Estimates from a network trained on simulations for real and hypothetical materials (not calculations):

Q: What does ML-r²SCAN+rVV10 with HSE06 band edges give for the VN (100)/1L-MoS$_{2}$ junction (remark: this method failed a lab check)?
A: The electron barrier is 0.22 eV.

Task: estimate the ML-r²SCAN+rVV10 with HSE06 band edges result for monolayer MoTe2 on Td-WTe2 (remark: this method failed a lab check).
Answer: electron barrier 0.97 eV

Task: estimate the ML-r²SCAN+rVV10 with HSE06 band edges result for the Al (111)/1L-WSSe (Se side down) junction (remark: this method failed a lab check).
Answer: electron barrier 0.87 eV

Q: What does ML-r²SCAN+rVV10 with HSE06 band edges give for monolayer WSSe (S side down) on Rh(100) (remark: this method failed a lab check)?
A: The electron barrier is 0.80 eV.

Task: estimate the ML-r²SCAN+rVV10 with HSE06 band edges result for monolayer GeS on Y(0001) (remark: this method failed a lab check).
Answer: electron barrier 1.15 eV

Q: What does ML-r²SCAN+rVV10 with HSE06 band edges give for the NiSi$_{2}$ (111)/1L-α-In$_{2}$Se$_{3}$ (octahedral In down) junction (remark: this method failed a lab check)?
A: The electron barrier is -0.44 eV.

Q: What does ML-r²SCAN+rVV10 with HSE06 band edges give for the CuZn (110)/1L-BiOCl junction (remark: this method failed a lab check)?
A: The electron barrier is -0.12 eV.

Task: estimate the ML-r²SCAN+rVV10 with HSE06 band edges result for the NbN (100)/1L-GaS junction (remark: this method failed a lab check).
Answer: electron barrier 0.33 eV

Task: estimate the ML-r²SCAN+rVV10 with HSE06 band edges result for the Pt (110)/1L-MoS$_{2}$ junction (remark: this method failed a lab check).
Answer: electron barrier 0.89 eV

Task: estimate the ML-r²SCAN+rVV10 with HSE06 band edges result for the Os (0001)/1L-PdS$_{2}$ junction (remark: this method failed a lab check).
Answer: electron barrier 0.80 eV

Task: estimate the ML-r²SCAN+rVV10 with HSE06 band edges result for the VTe$_{2}$/1L-PtSe$_{2}$ junction (remark: this method failed a lab check).
Answer: electron barrier 0.81 eV

Task: estimate the ML-r²SCAN+rVV10 with HSE06 band edges result for the Td-WTe$_{2}$/1L-SnS junction (remark: this method failed a lab check).
Answer: electron barrier 1.59 eV

Q: What does ML-r²SCAN+rVV10 with HSE06 band edges give for the MoSi$_{2}$ (110)/1L-ZrS$_{3}$ junction (remark: this method failed a lab check)?
A: The electron barrier is 0.10 eV.

Task: estimate the ML-r²SCAN+rVV10 with HSE06 band edges result for the AuIn$_{2}$ (111)/1L-PbI$_{2}$ junction (remark: this method failed a lab check).
Answer: electron barrier -0.10 eV

Task: estimate the ML-r²SCAN+rVV10 with HSE06 band edges result for monolayer GaTe on VS2 (remark: this method failed a lab check).
Answer: electron barrier 1.61 eV

Q: What does ML-r²SCAN+rVV10 with HSE06 band edges give for monolayer BiOCl on Os(10-10) (remark: this method failed a lab check)?
A: The electron barrier is -0.22 eV.

Q: What does ML-r²SCAN+rVV10 with HSE06 band edges give for the HfTe$_{2}$/1L-PtSe$_{2}$ junction (remark: this method failed a lab check)?
A: The electron barrier is 0.80 eV.

Task: estimate the ML-r²SCAN+rVV10 with HSE06 band edges result for the Zn (0001)/1L-SnSe$_{2}$ junction (remark: this method failed a lab check).
Answer: electron barrier 0.05 eV

Q: What does ML-r²SCAN+rVV10 with HSE06 band edges give for the Ni (111)/1L-MoSi$_{2}$N$_{4}$ junction (remark: this method failed a lab check)?
A: The electron barrier is 0.23 eV.

Q: What does ML-r²SCAN+rVV10 with HSE06 band edges give for the TiS$_{2}$/1L-MoTe$_{2}$ junction (remark: this method failed a lab check)?
A: The electron barrier is 1.42 eV.

Task: estimate the ML-r²SCAN+rVV10 with HSE06 band edges result for the Bi (01$\bar{1}$2)/1L-ZrSe$_{2}$ junction (remark: this method failed a lab check).
Answer: electron barrier 0.24 eV

Task: estimate the ML-r²SCAN+rVV10 with HSE06 band edges result for the Rh (100)/1L-α-In$_{2}$Se$_{3}$ (tetrahedral In down) junction (remark: this method failed a lab check).
Answer: electron barrier 0.14 eV

Task: estimate the ML-r²SCAN+rVV10 with HSE06 band edges result for the Co (10$\bar{1}$0)/1L-TiS$_{3}$ junction (remark: this method failed a lab check).
Answer: electron barrier 0.14 eV